Machine-learning estimates, not calculations

compound	symmetry	case	method	E_bind (isolated defects minus complex) for neutral defects [eV]
cubic yttria	Ia-3	molybdenum atom occupying an yttrium lattice site complexed with an iodine atom occupying an oxygen lattice site	ML-HSE06 hybrid DFT	1.5